# ML estimates for known or invented materials (not simulated directly)

[ML-r2SCAN] Ba5Zr2Fe3Si8 in Pmm2 (remark: without LO-TO splitting): highest-frequency Γ mode without LO–TO splitting = 398 cm^-1